Estimates, from a fitted model

ML-estimated average atomic volume [Å^3]:
Ga3Mn, 15.69
PrSi0.97B0.03, 24.0
Nd2Zn3Sb4S12, 23.1
Al2V, 14.70
NdYO3, 14.72
YbNi3, 13.77
Ce5Ge2Os, 26.9
BaTb2CuO5 (P4/mbm), 13.82